Machine-learning estimates for materials that may not exist (not first-principles results).

UZnGa (P-62m) / ML-r2SCAN / Fermi-level density of states: 0.410 per eV per atom
C$_{4}$Cr$_{2}$Mo$_{3}$ (R3m, No. 160) / ML-r2SCAN / Fermi-level density of states: 0.341 per eV per atom